Q: What does ML-r2SCAN+rVV10 give for amorphous 78.1Ta2O5·12.4Al2O3·9.5ZrO2 (remark: a learned potential made the glass)?
A: The E_form is -3.1 eV atom⁻¹.

Q: What does ML-HSE give for NiBa2H4 (space group #59)?
A: The predicted Eg is 1.5 eV.

Q: What does ML-r²SCAN give for HfCu2O4 (space group #74) (calculated at 300 K)?
A: The kL (no isotope scattering) is 7 W/(m·K).

Task: estimate the ML-r2SCAN+rVV10 result for AlNi2Sb3 (space group #143).
Answer: predicted Eg 0.0 eV